Estimates from a network trained on simulations (not first-principles results)

With ML-r²SCAN, we obtain for Hf₃Pd₂GeIn₃ in P6̄2m a N(E_F) including spin-orbit coupling of 0.463 per eV per atom.
Calculations on Li₈N₂Te in I4₁md with ML-r2SCAN shifted to the HSE06 gap yield an ideal solar cell efficiency for a 0.5 μm thick absorber with direct absorption only of 1.3 %.
With ML-r2SCAN+rVV10, we obtain for TiSrSb in P4/nmm a worst-axis ρ_0λ of 331 ×10⁻¹⁶ Ω m².
Calculations on Na2PdF6 in P321 with ML-r2SCAN shifted to the HSE06 gap yield a real part of the refractive index at 589 nm with the electric field perpendicular to c of 1.61.